Approximate values: calculated results with some random noise added.

System: a titanium–magnesium defect pair (Ti(Si)–Mg(Si)) in beta-silicon nitride (P63/m); functional: approximate HSE; binding energy (positive if they attract) (between neutral defects): about 0.47 eV.
For the binding energy (positive if they attract) (between neutral defects) for a scandium–lithium defect pair (Sc(Al)–Li(Al)) in wurtzite aluminum nitride, the approximate HSE value is -0.05 eV.
The value we adopt for the approximate r2SCAN+rVV10 with HSE06 band edges hole barrier from the lower sheet into the upper of a HfNI/HfNCl heterobilayer (remark: this method failed a lab check: barrier for holes) is about -2.99 eV.
This section concerns PtBi/4H-SiC(000-1) (remark: this method failed its lab check), whose hole barrier in approximate r2SCAN with HSE06 band edges is 1.44 eV.
Approximate HSE06 + SOC electron barrier from the first layer into the second for In0.4375Al0.5625As/In0.8125Ga0.1875P on In0.8125Ga0.1875P(001): about -0.31 eV.
